formula & functional & interface energy per unit area [J/m^2] \\
\hline
NbIr on GaN(10-10) & ML-r2SCAN meta-GGA & 1.43 \\
Ag₃Sn/AlN (10-10) metal-semiconductor junction & ML-r2SCAN meta-GGA & 1.94 \\
NbNi₃/Si (100) metal-semiconductor junction, with Al segregation & ML-r2SCAN meta-GGA & 0.14 \\
α-FeSi2 on β-Ga2O3(010) & ML-r2SCAN meta-GGA & 0.81 \\
Gd/Ga₂AsSb (110) metal-semiconductor junction & ML-r2SCAN meta-GGA & -3.16 \\
V3Pd on ZnO(000-1) & ML-r2SCAN meta-GGA & -1.23 \\
Au/CdSe (0001) metal-semiconductor junction & ML-r2SCAN meta-GGA & 0.62 \\
AuSb2 on O-terminated diamond(001) & ML-r2SCAN meta-GGA & -0.96 \\
ScPt/BAs (110) metal-semiconductor junction & ML-r2SCAN meta-GGA & 0.47 \\
Ru/N-terminated diamond (100) metal-semiconductor junction & ML-r2SCAN meta-GGA & 4.35 \\
Nb₆C₅/AlAs (001) metal-semiconductor junction & ML-r2SCAN meta-GGA & 1.36 \\
CaSi/GaN (000-1) metal-semiconductor junction & ML-r2SCAN meta-GGA & 0.87 \\
Pd₅In₃/CdS (10-10) metal-semiconductor junction & ML-r2SCAN meta-GGA & 0.80 \\
Nb₃Ga/3C-SiC (110) metal-semiconductor junction & ML-r2SCAN meta-GGA & 1.72 \\
Sn/N-terminated diamond (110) metal-semiconductor junction & ML-r2SCAN meta-GGA & 4.88 \\
CaSi₂/c-BN (001) metal-semiconductor junction & ML-r2SCAN meta-GGA & 3.00 \\